# Surrogate-model predictions for known or invented materials (not first-principles results)

We ran ML-r2SCAN+rVV10 on Fm-3m SrO(100) on P4/mmm NbIr(110) (remark: this method failed a lab check) and found that its work of separation is 1.66 J/m2.
We ran an ML model of a learned potential on amorphous aluminum yttrium scandium oxynitride (Al₀.₆Y₀.₂₄Sc₀.₁₆O₁.₃₉N₀.₀₇₃) and found that its ρ_mass is 3.72 g cm⁻³.